# Surrogate-model predictions for known or invented materials (not calculations)

| Formula | Space group | Functional | Result |
|---|---|---|---|
| Li3FeAl2O6 | C2/m | ML-DFT (r2SCAN) | average linear thermal expansion coefficient at room temperature 15.3 ×10⁻⁶ K⁻¹ |
| Cu2O4Re | Imma, orthorhombic | ML-DFT (r2SCAN) | average linear thermal expansion coefficient at room temperature 8.5 ×10⁻⁶ K⁻¹ |
| AlCaCoO4 | P4122, tetragonal | ML-r²SCAN, quasi-harmonic to first order | direction-averaged linear expansion coefficient α_L(300 K) computed with the r2SCAN functional 6.1 ×10⁻⁶ K⁻¹ |
| OSe4Zn5 | R3m, rhombohedral | ML-DFT (r2SCAN) | average linear thermal expansion coefficient at room temperature 7.6 ×10⁻⁶ K⁻¹ |
| BaGe | Pnma | ML-DFT (r2SCAN) | average linear thermal expansion coefficient at room temperature 15.8 ×10⁻⁶ K⁻¹ |
| C4GaGeZr6 | Pmc21, orthorhombic | ML-DFT (r2SCAN) | average linear thermal expansion coefficient at room temperature 6.8 ×10⁻⁶ K⁻¹ |
| In10Mn3 | P63/mmc, hexagonal | ML-DFT (r2SCAN) | average linear thermal expansion coefficient at room temperature 20.4 ×10⁻⁶ K⁻¹ |
| O4Tm2Zn | Fd-3m, cubic | ML-r²SCAN, quasi-harmonic to first order | direction-averaged linear expansion coefficient α_L(300 K) computed with the r2SCAN functional 7.3 ×10⁻⁶ K⁻¹ |
| NdO5 | P6/mmm | ML-r²SCAN, quasi-harmonic to first order | direction-averaged linear expansion coefficient α_L(300 K) computed with the r2SCAN functional 25.7 ×10⁻⁶ K⁻¹ |
| Gd2O7Si2 | P41212, tetragonal | ML-r²SCAN+U | average linear thermal expansion coefficient at room temperature 4.2 ×10⁻⁶ K⁻¹ |
| Bi3Ti4 | I-43d, cubic | ML-r²SCAN, quasi-harmonic to first order | direction-averaged linear expansion coefficient α_L(300 K) computed with the r2SCAN functional 13.0 ×10⁻⁶ K⁻¹ |
| Al8C7Te | Fm-3m, cubic | ML-DFT (r2SCAN) | average linear thermal expansion coefficient at room temperature 6.3 ×10⁻⁶ K⁻¹ |
| CrHf3N3 | P4/mmm | ML-DFT (r2SCAN) | average linear thermal expansion coefficient at room temperature 6.4 ×10⁻⁶ K⁻¹ |
| Ca2O8Si3 | C2/m, monoclinic | ML-r²SCAN, quasi-harmonic to first order | direction-averaged linear expansion coefficient α_L(300 K) computed with the r2SCAN functional 8.4 ×10⁻⁶ K⁻¹ |
| Cs2Cd3Mo3Re2O20 | I41/a | ML-r²SCAN, quasi-harmonic to first order | direction-averaged linear expansion coefficient α_L(300 K) computed with the r2SCAN functional 14.8 ×10⁻⁶ K⁻¹ |
| Au7Cu7Ni4 | C2/m, monoclinic | ML-r²SCAN, quasi-harmonic to first order | direction-averaged linear expansion coefficient α_L(300 K) computed with the r2SCAN functional 15.2 ×10⁻⁶ K⁻¹ |
| As2Ni3O8 | R-3m, rhombohedral | ML-DFT (r2SCAN) | average linear thermal expansion coefficient at room temperature 7.5 ×10⁻⁶ K⁻¹ |
| CaCdMgO7Rh2Zn | I4, tetragonal | ML-r²SCAN, quasi-harmonic to first order | direction-averaged linear expansion coefficient α_L(300 K) computed with the r2SCAN functional 7.8 ×10⁻⁶ K⁻¹ |
| CaGd2O4 | Fmmm, orthorhombic | ML-r²SCAN, quasi-harmonic to first order | direction-averaged linear expansion coefficient α_L(300 K) computed with the r2SCAN functional 10.2 ×10⁻⁶ K⁻¹ |
| P2WY2 | Cmmm, orthorhombic | ML-DFT (r2SCAN) | average linear thermal expansion coefficient at room temperature 7.9 ×10⁻⁶ K⁻¹ |
| Ga5NiRh6 | Immm, orthorhombic | ML-r²SCAN, quasi-harmonic to first order | direction-averaged linear expansion coefficient α_L(300 K) computed with the r2SCAN functional 10.1 ×10⁻⁶ K⁻¹ |
| CoIrPtRh12Zn | P4/mmm, tetragonal | ML-r²SCAN, quasi-harmonic to first order | direction-averaged linear expansion coefficient α_L(300 K) computed with the r2SCAN functional 9.4 ×10⁻⁶ K⁻¹ |
| O6TeY2 | P212121, orthorhombic | ML-DFT (r2SCAN) | average linear thermal expansion coefficient at room temperature 6.0 ×10⁻⁶ K⁻¹ |
| O3Se | R-3, rhombohedral | ML-DFT (r2SCAN) | average linear thermal expansion coefficient at room temperature 19.0 ×10⁻⁶ K⁻¹ |
| BTa2 | Pbcn, orthorhombic | ML-DFT (r2SCAN) | average linear thermal expansion coefficient at room temperature 5.0 ×10⁻⁶ K⁻¹ |
| RbK2S9Bi4 | P4/mmm | ML-r²SCAN+rVV10, quasi-harmonic to first order | direction-averaged linear expansion coefficient α_L(300 K) computed with the r2SCAN functional 24.2 ×10⁻⁶ K⁻¹ |
| Ba8Pt4Sr | C2/m, monoclinic | ML-r²SCAN, quasi-harmonic to first order | direction-averaged linear expansion coefficient α_L(300 K) computed with the r2SCAN functional 15.6 ×10⁻⁶ K⁻¹ |
| NiPd16Sc7 | Fm-3m, cubic | ML-r²SCAN, quasi-harmonic to first order | direction-averaged linear expansion coefficient α_L(300 K) computed with the r2SCAN functional 12.1 ×10⁻⁶ K⁻¹ |
| AlBCaO4 | Pnma, orthorhombic | ML-r²SCAN, quasi-harmonic to first order | direction-averaged linear expansion coefficient α_L(300 K) computed with the r2SCAN functional 8.5 ×10⁻⁶ K⁻¹ |
| Ba4Ir | Cmmm, orthorhombic | ML-DFT (r2SCAN) | average linear thermal expansion coefficient at room temperature 17.5 ×10⁻⁶ K⁻¹ |
| Mg6CoO7 | R-3 | ML-r²SCAN, quasi-harmonic to first order | direction-averaged linear expansion coefficient α_L(300 K) computed with the r2SCAN functional 10.6 ×10⁻⁶ K⁻¹ |
| FeTi3 | Pm-3n, cubic | ML-DFT (r2SCAN) | average linear thermal expansion coefficient at room temperature 8.3 ×10⁻⁶ K⁻¹ |